To the reader: each result here is what a machine-learned model estimates the named functional would give, not a calculation or measurement. Some random noise has been added.

For reference, the estimated HSE06 pair binding energy for S occupying one N site adjacent to the vanadium interstitial in bulk hexagonal BN (remark: all defects neutral) is 1.4 eV.
According to estimated HSE06, the binding energy for substitutional Br on the Ge site and Sn on the Si sublattice side by side in SiGe, ordered as zinc blende (the real alloy is random) (remark: all defects neutral) equals about 0.73 eV.
With estimated HSE06, the interstitial detachment energy (cost of moving the added interstitial far from the cluster, all species neutral) for Si (Fd-3m) containing an extra Sc atom between lattice sites attached to a vacancy whose nearest neighbours include one Te is about 3.26 eV.
According to estimated HSE06, the complex binding energy (sum of the two neutral formation energies minus that of the neutral pair) for Li at a site normally held by Hf adjacent to one As atom in place of a host O atom in polar orthorhombic HfO2 equals about 5.24 eV.
Question: For Na2O(111) (antifluorite structure) covered first with 0.67 ML of N and then with Ir(111) (remark: this method failed a lab check: a work of adhesion's change between two substrates), what is the interfacial work of separation (both surfaces relaxed, impurity retained by the one that binds it more strongly) in estimated r2SCAN+rVV10? Answer: about 0.42 J/m².
As for a single Ge atom replacing Si in the interfacial region of amorphous Sn0.6Zn0.4O1.6/Si(001) (remark: an idealized interface; a learned potential made the glass), the bulk-to-interface transfer energy (dopant energy at the best interface site minus that in the semiconductor) with estimated r2SCAN comes out at -0.26 eV.
The short answer is that the estimated r2SCAN+rVV10 separation energy per unit area (after relaxation, impurity kept on the side that minimizes the energy) for a film of TiN(001) on MnP-type NiGe(111) with H at a dose of 1.2e15 cm^-2 at the interface (remark: this method has passed no lab check, and failed one on pairs that react) is about 0.60 J/m2.
Note that the estimated r2SCAN+rVV10 work of separation (relaxed separated slabs minus the joined interface, per unit area, with the impurity on its preferred side) for the TiN(001)-on-molybdenum disilicide-type WSi2(001) interface carrying a sheet density of 9.7e14 O atoms per cm² (remark: this method has passed no lab check, and failed one on pairs that react) is 2.38 J/m².
This section concerns Sn(100) deposited over 10.1 S atoms per square nanometre on SnO2(101) (rutile structure) (remark: this method failed a lab check: a work of adhesion's change between two substrates), whose relaxed work of adhesion in estimated r2SCAN+rVV10 is 0.81 J/m².
The estimated HSE06 neutral-pair binding energy (positive when the pair is more stable than its separate neutral parts) for the 1NN complex of a single Mg atom replacing Hf with the As_Hf substitutional defect in hafnon, HfSiO4 is about 5.52 eV.
Within estimated HSE06, the interstitial detachment energy (cost of moving the added interstitial far from the cluster, all species neutral) for Ru at an interstitial site attached to a cluster of two C substituted next to a vacancy in silicon comes to 3.46 eV.
Note that the estimated r2SCAN work of adhesion (energy per area to part the interface into relaxed surfaces, leaving the impurity where the energy is lower) for the interface between Nb(110) and HfO2(-111) (baddeleyite structure) containing 5.7e14 atoms/cm² of Cr (remark: not checked against measurements) is 1.5 J/m2.
We consider an interface holding 4.2 N atoms per square nanometre between Na(110) and B-ended rhombohedral MoB2-type MoB2(0001) (remark: not checked against measurements), for which the estimated r2SCAN relaxed work of separation (cost per unit area of detaching the film, with the impurity on the more favourable face) is 1.68 J/m².
The table lists the estimated HSE06 pair binding energy (energy of the isolated neutral defects minus that of the neutral pair) for the first-neighbour pair formed by the Re-on-Hf substitution and Cd on the Hf sublattice in monoclinic HfO2 as about 2.0 eV.
With the estimated r2SCAN functional, the relaxed work of separation (cost per unit area of detaching the film, with the impurity on the more favourable face) for Na(110) in contact with ZrO2(210) (polar orthorhombic hafnia structure) across an interface containing O impurities at 1.1e15 cm⁻² (remark: not checked against measurements) works out to 0.4 J/m2.
Our estimated r2SCAN+rVV10 estimate of the relaxed work of separation (impurity left on the energetically preferred surface) for an overlayer of Cu(111) on HfN(001) (rock salt structure) with an amount of B equivalent to 0.44 ML at the buried interface (remark: this method has passed no lab check, and failed one on pairs that react) is 3.9 J/m².
For a system consisting of the Cr interstitial adjacent to an extra Zn atom between lattice sites in α-quartz SiO2, the estimated HSE06 binding energy (drop in energy from two distant neutral defects to one neutral pair) is 0.53 eV.
In the estimated r2SCAN description of substitutional Se at the interface of Si(110) with an overlayer of HfGe2 (C49) (remark: an idealized interface), the minimum segregation energy (interface minus semiconductor interior, at the most favourable site) is about -2.56 eV.
